Output of a DFT surrogate for known or invented materials:

ML-RPBE run on (2 1 1) Au3Fe2 surface (space group P4/m) finished: H adsorption energy (RPBE) = -0.1 eV
ML-r²SCAN+rVV10 with HSE06 band edges run on strontium sulphide (space group Fm-3m), N_S (remark: further charges may be stable) finished: (0/-) CTL above the VBM = 1.8 eV